| Crystal | Symmetry | Case | Theory | Remark | Result |
|---|---|---|---|---|---|
| tetragonal WO3(001) covered by orthorhombic CaNb2O4(010) | - | - | ML-r2SCAN+rVV10 with HSE06 band edges | - | Ev(CaNb2O4) - Ev(WO3) 2.19 eV |
| O in Cu at 650 K | - | - | ML-DFT-r2SCAN | - | grain boundary segregation free energy -0.83 eV |
| Bi2Sn3Se3 | R3 | - | ML-r2SCAN+rVV10 | - | predicted energy band gap 0.25 eV |
| Ca(001) on a MgTiO3(10−14) substrate | - | - | ML-r2SCAN+rVV10 | this method failed a lab check | W_sep 1.38 J/m^2 |
| orthorhombic ScCoB2 | Cmcm, orthorhombic | - | ML-DFT-r2SCAN | - | bulk modulus B0 207 GPa |
| rhombohedral Po2OBr8 | R3m, rhombohedral | - | ML-r2SCAN+rVV10 | - | effective hole mass 2.76 m₀ |
| Ag2AlS3 | Imm2 | (114) surface | ML-RPBE | - | RPBE adsorption energy of C 3.71 eV |
| hexagonal ordered MoSe1.5S0.5 | P63/mmc, hexagonal | temperature: 300 | ML-r2SCAN+rVV10 | - | isotropic average of the lattice thermal conductivity tensor at 300 K without isotopic disorder (phonon Boltzmann equation, r2SCAN meta-GGA) 39 W/m-K |
| orthorhombic Ag3NbSe4 | Pmn21, orthorhombic | - | ML-DFT-r2SCAN | - | αV/3 at 300 K 9.6 ppm/K |
| amorphous Te74C26 oxide | - | - | ML-r2SCAN+rVV10 | a learned potential made the glass | Young's modulus 45.3 GPa |
| Nb3Ge on a c-BN(001) substrate | - | - | ML-r2SCAN with HSE06 band edges | this method failed a lab check | ΦBn 3.45 eV |
| orthorhombic Li5BiO | Pna21, orthorhombic | - | ML-DFT-r2SCAN | - | static dielectric constant 15.6 |
| melt-quenched amorphous B0.83N0.17 | - | - | ML-DFT-r2SCAN | a learned potential made the glass | formation energy per atom (E_form) -0.26 eV/atom |
| Mg2ZrO4 | P4122 | Ti on Mg's site | ML-DFT-HSE06 | further charges may be stable | charge-state transition level (1+/0) referenced to the VBM 4.80 eV |
| MgPd on H-terminated diamond(111) | - | - | ML-DFT-r2SCAN | - | interfacial energy γ 0.07 J/m^2 |
| rhombohedral GaAlO3 | R32, rhombohedral | Cl incorporated on the O sublattice (Cl_{O}), under the most favorable growth conditions for the defect | ML-r2SCAN with HSE06 band edges | further charges may be stable | energy of defect formation with the Fermi level at the gap centre 2.90 eV |
| BeZnP2 | Pca21 | - | ML-DFT-r2SCAN | - | static dielectric constant 15.9 |
| AlxGa1−xN (x = 0.1875)–In0.125Al0.8125Ga0.0625N heterointerface, coherently strained to (0001)-oriented AlN | - | - | ML-HSE06 with spin–orbit coupling | this method failed a lab check | Ev(Al0.1875Ga0.8125N) - Ev(In0.125Al0.8125Ga0.0625N) 0.30 eV |
| TiS2/single-layer MoSi2N4 | - | - | ML-r2SCAN+rVV10 | - | unrelaxed work of separation W_sep 0.29 J/m^2 |
| rhombohedral ZnHfO3 | R-3, rhombohedral | neutral Hf vacancy (V_{Hf}), Hf-rich chemical potentials | ML-DFT-r2SCAN | - | ΔEf 15.09 eV |
| melt-quenched amorphous Hf0.73Lu0.2Al0.07O1.87 | - | - | ML-r2SCAN+rVV10 | a learned potential made the glass | mass per unit volume 9.11 g/cc |
| β-Al0.5In0.25Ga1.25O3–β-(AlxIn1−x)2O3 (x = 0.75) heterointerface, coherently strained to (010)-oriented β-Ga2O3 | - | - | an ML model of a dielectric-dependent hybrid with spin–orbit coupling | this method failed a lab check | Ec(β-Al1.5In0.5O3) - Ec(β-Al0.5In0.25Ga1.25O3) 0.58 eV |
| monoclinic Rb2GeOSeS(001) slab | C2/m, monoclinic | from the bulk band edges | ML-DFT-HSE06 | - | valence band maximum below the vacuum level 5.29 eV |
| Ba2InO3F | P4/nmm | F vacancy, in the growth that favours it most | ML-r2SCAN with HSE06 band edges | further charges may be stable | energy of defect formation with the Fermi level at the gap centre 0.11 eV |